Machine-learning estimates, not calculations

Ti3SiC2(0001)/La4Ti3O12(01-12) junction
functional: ML-estimated r2SCAN+rVV10
remark: this method failed a lab check: work of separation
work of separation: 2.13 J/m^2

TmIn3(111)/TiRe(100) junction
functional: ML-estimated r2SCAN+rVV10
work of separation: 3.38 J/m^2